According to ML-r2SCAN+rVV10, the germanium–yttrium anti-site defect pair in triclinic RbYGeS3 in No. 1 (charge: 0) has a site-exchange energy for two neighboring atoms of 1.59 eV.

According to ML-r2SCAN, the (11-20) trigonal Zn6Sn3Ir7Ru3 surface in No. 156 has a surface energy of 1.78 J/m².

According to ML-HSE06, Si4B3O11N in I-4 has an ε∞ of 2.35.

At the ML-r2SCAN+rVV10 level, a-TiNbOx (Ti:Nb = 73:27) (remark: a learned potential made the glass) shows a Young's modulus E of 107 GPa.

According to ML-r2SCAN+rVV10, bilayer TaCl4I (remark: this method failed a lab check) has a work of separation W_sep of 0.186 J/m².

According to ML-r2SCAN with HSE06 band edges, the 6H-SiC(0001)/CoZn13 interface (remark: this method failed a lab check) has a φBn of 1.16 eV.

At the ML-r2SCAN level, the (10-11) rhombohedral Zn3InPTe3 surface in No. 160 shows a surface energy of 0.47 J/m².

At the ML-r2SCAN level, a neutral Ge vacancy in La3ZnGe in P-1 (Ge-rich) shows an E_f of 2.48 eV.

At the ML-r2SCAN+rVV10 with HSE06 band edges level, Pnma LaLuO3(100) on Cmc21 Bi2GeO5(100) shows a ΔEv (LaLuO3 relative to Bi2GeO5) of 0.17 eV.

According to ML-r2SCAN+rVV10 with HSE06 band edges, copper indium oxide (01-12) contacted by FeNi3(110) (remark: this method failed a lab check) has a φBn of 0.35 eV.

At the ML-r2SCAN level, rhombohedral Sc8As3OS3 in No. 166 shows a formation energy per atom of -1.83 eV atom⁻¹.

According to ML-r2SCAN+rVV10, the (0001) trigonal Mg3PO4F10 surface in No. 147 has an E_vac − E_VBM of 9.00 eV.

According to ML-r2SCAN, a neutral vacancy on the N sublattice in tetragonal V5N3 in No. 140 (in the nitrogen-rich limit) has an E_f of 2.45 eV.

According to ML-r2SCAN, the (10-1) monoclinic Mg2EuSbS6 surface in No. 14 has a surface energy of 0.47 J/m².

According to ML-r2SCAN+rVV10, the arsenic–sulfur anti-site defect pair in monoclinic CoAsS3 in No. 12 (charge: 0) has a site-exchange energy for two neighboring atoms of 2.12 eV.

According to ML-r2SCAN+rVV10, orthorhombic KGd2CuSe4 in No. 63 (temperature: 300) has an isotopically pure average lattice thermal conductivity at 300 K (r2SCAN, BTE) of 2.27 W/m·K.

At the ML-HSE06 level, the (001) scheelite-type CaZnF4 surface (from the bulk band edges) shows an E_vac − E_VBM of 10.33 eV.

According to ML-r2SCAN, a-Hf-La-O-N (cation ratio Hf:La = 89:11, N/(N+O) = 0.29) (remark: a learned potential made the glass) has an εs of 23.1.

At the ML-r2SCAN+rVV10 with HSE06 band edges level, iridium(001) on a zinc oxide (11−20) substrate shows a φBn of 0.37 eV.

According to ML-r2SCAN+rVV10, the (114) tetragonal La2Ta15CdIn5W12 surface in No. 139 has a workfunction of 4.10 eV.

According to ML-r2SCAN, Ba14In3Ag7Ge21Au32 in P-4m2 has a free-carrier plasma frequency of 3.30 eV.

According to ML-r2SCAN+rVV10, P-1 CaGe2O5(10-1) on Fm-3m MgO(100) (remark: this method failed a lab check) has a W_sep of 1.00 J/m².

At the ML-r2SCAN+rVV10 level, Pnma LaFeO3(110) on P3221 SiO2(10-10) (remark: this method failed a lab check) shows a W_sep of 3.03 J/m².

According to ML-r2SCAN+rVV10, a bilayer of PbBi2S4 (remark: this method failed a lab check) has a work of separation W_sep of 0.280 J/m².